# Predictions of a model fitted to DFT for known or invented materials

Calculations on CdSe(10-10) covered by NiGe with ML-r2SCAN with HSE06 band edges (remark: this method failed a lab check) yield a Schottky barrier height for electrons of 0.03 eV.